Estimates for ideal, clean interfaces

When TbMg (110) (Pm3̄m)/Na₃Sb (101̄0) (P6₃/mmc) is calculated with surrogate r2SCAN+rVV10 (remark: this method failed a lab check: work of separation), the work of separation is 0.52 J/m².